Approximate values from a learned model (not calculations).

Crystal & Space group & Theory & Estimated band gap [eV] \\
\hline
ThRu$_2$Bi$_3$ & Pnnn & ML-DFT-r2SCAN & 0.00 \\
TlZr$_4$Te$_5$ & P$\bar{6}$m2 & ML-r2SCAN+rVV10 & 0.00 \\
C18H20Au2N8 & P-1 & ML-r2SCAN+rVV10 & 3.08 \\
Sc$_5$Co$_2$Ge & I4/mcm & ML-DFT-r2SCAN & 0.00 \\
La$_2$Pt$_6$Be & Fm$\bar{3}$m & ML-DFT-r2SCAN & 0.00 \\
BeCo$_7$ & Fm$\bar{3}$m & ML-DFT-r2SCAN & 0.00 \\
Sr$_4$V$_2$Te$_2$S$_9$ & P2$_1$ & ML-r2SCAN+rVV10 & 0.78 \\
Y2InSi2 & P4/mbm & ML-DFT-r2SCAN & 0.00 \\
RhPd2Al2 & Cmmm & ML-DFT-r2SCAN & 0.00 \\
Ba$_4$Zn & C2/m & ML-DFT-r2SCAN & 0.00 \\
SrPdO3 & Pnma & ML-DFT-r2SCAN & 0.49 \\
Ba$_3$VPO$_7$ & I4/mmm & ML-DFT-r2SCAN & 0.46 \\